formula	space group	system	functional	barrier height for migration [eV]
La3Pt4Zn4 intermetallic	Immm, no. 71	La diffusion via vacancies, path: the easiest	ML-r²SCAN on a learned potential's paths	1.64
mercury cadmium telluride (Hg3CdTe4)	P-43m, no. 215	Hg interstitial migration, ion charge: 2, path: the easiest	ML-HSE06 on a learned potential's paths	0.56
nickel	Im-3m, no. 229	Ni interstitial migration, path: the easiest	ML-r²SCAN on a learned potential's paths	0.05
bismuth lanthanum oxide (BiLaO3)	Pna21, no. 33	O diffusion via vacancies, ion charge: -2, path: the easiest	ML-HSE06 on a learned potential's paths	0.48
zinc diphosphide	P43212, no. 96	Zn diffusion via vacancies, ion charge: 2, path: the easiest	ML-r²SCAN on a learned potential's paths	1.24
barium cerium chromium oxide (Ba3CeCr2O9)	C2, no. 5	Ba diffusion via vacancies, ion charge: 2, path: the easiest	ML-r²SCAN+U on a learned potential's paths	2.98
GdScO3	R-3c	Gd migration by the vacancy mechanism, charge: 3, path: the easiest	ML-r²SCAN on a learned potential's paths	3.35
beryllium indium gallium oxide (BeInGaO4)	R3m, no. 160	Be diffusion via vacancies, ion charge: 2, path: the easiest	ML-r²SCAN on a learned potential's paths	2.15
cadmium magnesium selenide (CdMgSe2)	P-4m2, no. 115	Mg diffusion via vacancies, ion charge: 2, path: the easiest	ML-HSE06 on a learned potential's paths	0.97
strontium cobalt oxide (SrCo2O4)	P6322, no. 182	Sr interstitial migration, ion charge: 2, path: the easiest	ML-r²SCAN on a learned potential's paths	1.01
Si8C8H3	P63, no. 173	Si diffusion via vacancies, ion charge: 2, path: the easiest	ML-HSE06 on a learned potential's paths	1.86
nickel tellurite	R-3, no. 148	O interstitial migration, path: the easiest	ML-r²SCAN+U on a learned potential's paths	0.88
copper titanate	Pm-3m, no. 221	Cu diffusion via vacancies, ion charge: 2, path: the easiest	ML-r²SCAN on a learned potential's paths	1.25
magnesium cadmium selenide (Mg2Cd3Se5)	Cmc21, no. 36	Mg diffusion via vacancies, ion charge: 1, path: the easiest	ML-r²SCAN on a learned potential's paths	0.90
zinc germanium phosphide	I-42d, no. 122	Zn diffusion via vacancies, ion charge: 2, path: the easiest	ML-HSE06 on a learned potential's paths	1.51
zinc manganese sulfide (ZnMn3S4)	R3m, no. 160	S interstitial migration, path: the easiest	ML-r²SCAN on a learned potential's paths	0.55